Formula & Symmetry & System & Functional & Remark & Ionization potential [eV] \\
\hline
monoclinic Rb$_3$LiOsO$_4$ & C2/c & (1 0 $\bar{1}$) facet & ML-DFT-r2SCAN & - & 1.88 \\
orthorhombic DyAgSe$_2$ & P2$_1$2$_1$2$_1$ & (1 0 0) facet & ML-DFT-r2SCAN & 4f levels left out & 5.83 \\